{"formula": "Li5Al2Si2AsO12", "sg": "Pmn21", "xc": "ML-r²SCAN", "estimated E_gap [eV]": 4.71}
{"formula": "SrRh2Bi2", "sg": "I4/mmm", "xc": "ML-r²SCAN+rVV10", "ΔHf [eV atom⁻¹]": -0.42}
{"formula": "Ga3Ag11Ge3B2O19", "sg": "Pna21", "xc": "ML-r²SCAN", "ΔHf [eV atom⁻¹]": -1.21}
{"formula": "La6Ga6RuPt", "sg": "C2/m", "xc": "ML-r²SCAN", "shear modulus G [GPa]": 26.4}
{"formula": "NiRh2Sb3", "sg": "P63/mmc", "xc": "ML-r²SCAN", "remark": "without LO-TO splitting", "highest-frequency Γ mode without LO–TO splitting [cm^-1]": 235}
{"formula": "Co(0001) on In2O3(01−12) (corundum structure)", "xc": "ML-r²SCAN+rVV10", "remark": "this method failed a lab check", "ideal work of separation (W_sep) [J/m²]": 2.07}
{"formula": "(001) FeN surface", "sg": "Pmmn", "case": "from the bulk band edges", "xc": "ML-HSE06", "E_vac − E_VBM [eV]": 5.92}
{"formula": "LiSrLaTeO6", "sg": "Pc", "xc": "ML-r²SCAN+U", "compression modulus [GPa]": 102}
{"formula": "CrB on GaP(001)", "xc": "ML-r²SCAN", "specific interfacial energy [J/m²]": 2.04}
{"formula": "(100) AlAs surface", "sg": "Pbca", "xc": "ML-r²SCAN", "E_vac − E_VBM [eV]": 5.71}
{"formula": "Au2HgAs2", "sg": "C2/m", "xc": "ML-r²SCAN+rVV10", "estimated E_gap [eV]": 0.00}
{"formula": "Ta4Nb4SO", "sg": "P4/nmm", "xc": "ML-PBEsol + spin-orbit coupling", "electron-phonon resistivity at 300 K [μΩ cm]": 37.6}
{"formula": "Ge–P–Se glass (20 at.% Ge, 10 at.% P and 70 at.% Se)", "xc": "ML-r²SCAN with HSE06's shift", "remark": "a learned potential made the glass; this method failed a lab check", "estimated Tauc bandgap Eg [eV]": 1.68}
{"formula": "amorphous Ti77Co10Al8Hf5 oxide", "xc": "ML-r²SCAN+rVV10", "remark": "a learned potential made the glass", "modulus of elasticity in tension [GPa]": 126}
{"formula": "Fm-3m NaCl(110) on P63mc BeO(11-20)", "xc": "ML-r²SCAN+rVV10 with HSE06 band edges", "valence band discontinuity ΔEv (positive if higher in NaCl) [eV]": 0.44}
{"formula": "Cs4U3NpS12", "sg": "Im-3m", "xc": "ML-r²SCAN", "effective mass of holes [m₀]": 0.87}
{"formula": "crystalline Rh3Ru/a-ZrO2 interface", "xc": "ML-r²SCAN", "remark": "a learned potential made the glass; this method failed a lab check", "gate electrode EWF [eV]": 4.78}
{"formula": "CaSi2O5", "sg": "P-1", "case": "N on O's site", "xc": "ML-HSE06", "remark": "further charges may be stable", "ε(0/1−) − Ev [eV]": 2.16}
{"formula": "(10-11) MgZn2F6 surface", "sg": "P-31m", "xc": "ML-r²SCAN+U+rVV10", "E_vac − E_VBM [eV]": 8.75}
{"formula": "W(110)/ML α-In2Se3 (octahedral In down) contact", "xc": "ML-r²SCAN+rVV10 with HSE06 band edges", "remark": "this method failed a lab check", "φBn [eV]": 0.22}
{"formula": "amorphous Si83Al17 oxynitride with 37% N", "xc": "ML-r²SCAN", "remark": "a learned potential made the glass", "estimated Eg including tail states [eV]": 3.77}
{"formula": "(100) BaIrIn4 surface", "sg": "Pmma", "xc": "ML-r²SCAN", "E_vac − EF [eV]": 3.80}
{"formula": "orthorhombic AlO2H(100)/β-TeO3(11-20) heterointerface", "xc": "ML-r²SCAN+rVV10 with HSE06 band edges", "valence band discontinuity ΔEv (positive if higher in AlO2H) [eV]": 1.14}
{"formula": "Sr3ZnSe4", "sg": "Cmmm", "xc": "ML-r²SCAN+rVV10", "effective mass of holes [m₀]": 0.87}
{"formula": "rhombohedral Bi3Se4(0001) contact on triclinic In4Sn3O12(01-1)", "xc": "ML-r²SCAN+rVV10 with HSE06 band edges", "remark": "this method failed a lab check", "φBn [eV]": -0.10}
{"formula": "amorphous Ag31Se64Te5", "xc": "ML-r²SCAN+rVV10", "remark": "a learned potential made the glass", "energy of formation ΔEf [eV atom⁻¹]": 0.02}
{"formula": "(10-11) LiGd2Pd3 surface", "sg": "R-3m", "xc": "ML-r²SCAN", "γ_surf [J/m²]": 1.14}
{"formula": "hexagonal PdTe(10-10) contact on cubic CaO(100)", "xc": "ML-r²SCAN+rVV10 with HSE06 band edges", "remark": "this method failed a lab check", "φBn [eV]": 4.14}
{"formula": "MgSb2O6", "sg": "P-31m", "xc": "ML-r²SCAN", "effective mass of electrons [m₀]": 0.34}
{"formula": "Sr6GeN2", "sg": "Pm-3m", "xc": "ML-r²SCAN+rVV10", "compression modulus [GPa]": 43.8}
{"formula": "K3Pb2PaSe6", "sg": "C2/m", "xc": "ML-r²SCAN+rVV10", "ΔHf [eV atom⁻¹]": -1.32}
{"formula": "Na2Li34Cu3Pt3O24", "sg": "P31m", "xc": "ML-r²SCAN+U", "shear modulus G [GPa]": 55}